Machine-learning estimates, not calculations

With ML-estimated DFT-r2SCAN, we obtain for diffusion of interstitial tungsten in bixbyite Sc2O3 (#206) (net charge +6) a migration barrier of 2.4 eV.

With surrogate DFT-r2SCAN, we obtain for N migration by the interstitial mechanism in HfO2 (P21/c) (monoclinic, charge +3) a migration barrier of 1.9 eV.

With ML-predicted DFT-HSE06, we obtain for a carbon–chlorine defect pair (C_i–Cl_As) in GaAs (gallium arsenide) a pairing energy for Cl_As^0 + C_i^0 ⇌ (Cl_As–C_i)^0 (positive means attraction) of 1.59 eV.

With surrogate DFT-r2SCAN, we obtain for diffusion of interstitial arsenic in ordered ferroelectric HfZrO4 (#7) (triply positive) a migration barrier of 2.05 eV.

With estimated DFT-HSE06, we obtain for a chromium–zirconium defect pair (Cr_i–Zr_Al) in AlN (aluminum nitride) a pairing energy for Zr_Al^- + Cr_i^0 ⇌ (Zr_Al–Cr_i)^- (positive means attraction) of 1.5 eV.

Calculations on a tellurium–tellurium defect pair (Te_P–Te_P) in GaP (gallium phosphide) with ML-predicted DFT-HSE06 yield a pairing energy for E_F at midgap (positive means attraction) of -0.41 eV.

Calculations on vacancy-assisted diffusion of substitutional zinc on titanium sites in anatase TiO2 (#141) (net charge -6) with ML-DFT-r2SCAN yield a migration barrier of 2.07 eV.

With surrogate DFT-r2SCAN, we obtain for Zn migration by the vacancy mechanism in SiC (P63mc) (4H, on Si's site, paired with a vacancy of Si, charge +2) a migration barrier of 4.21 eV.

With ML-predicted DFT-HSE06, we obtain for a cobalt–gallium defect pair (Co_i–Ga_O) in α-Al2O3 (remark: shallow levels aren't counted) a transition level ε(-/2-) measured from the VBM of 7.4 eV.

Calculations on a pair made of vanadium in an interstitial position and an indium substitutional on zirconium in baddeleyite (ZrO2) with ML-estimated DFT-HSE06 (remark: shallow levels aren't counted) yield a transition level ε(2+/+) measured from the VBM of 2.54 eV.

With estimated DFT-HSE06, we obtain for Mn on Ga's site next to Y on Ga's site in wurtzite GaN (P63mc) a pairing energy for Mn_Ga^+ + Y_Ga^0 ⇌ (Mn_Ga–Y_Ga)^+ (positive means attraction) of 0.26 eV.

With surrogate DFT-HSE06, we obtain for a magnesium–bromine defect pair (Mg_Si–Br_O) in low quartz (SiO2) a pairing energy for Br_O^+ + Mg_Si^0 ⇌ (Br_O–Mg_Si)^+ (positive means attraction) of 3.24 eV.